Estimates, from a fitted model

Table. ML-estimated volume per atom [Å³].
Ti2Fe3Ga | 13.2
Tl2FeC5B6O | 11.3
Sr3Gd2As4S16 | 24
Hf4.75Al2C3Se0.25 | 15.5
SrScCrO4 | 12.1
Mn2AsO4F | 12.5
Ba2CuS3 | 26
H8Cd3C14N10O6 | 11.8
CrIn6H6S2O4 | 16.0
Cu2CrCl4 | 20
Rb0.4K3.6ZnP2 | 35
Ba4SbPO | 33
AsC3O3BF11 | 13.3
tetragonal PrLu2ClO4 (No. 123) | 16.1
H12SiC6N6O8 | 9.8
K2Ni2B12O21 | 10.9
KC6O3N3H4Se | 12.3
NiCl1.94I0.06 | 21
Ba2CuGe2O6Cl2 | 18.1
Li3SbH3O3F3 | 10.5
monoclinic AuSCl7 (No. 14) | 27
TbCaPO | 19.4
Ga2Cl5 | 29
TlP2H2C6S4Cl4 | 19.7
TbTl4H6O6F | 14.4
Ir2SbO6 | 11.0
Sc6Co2In | 20
orthorhombic AlO1.4Se0.6 (No. 62) | 14.1
aluminum selenite | 13.4
NaSb(SO4)2 | 13.6
Ti3SrO | 17.4
SP2H2CO7 | 13.0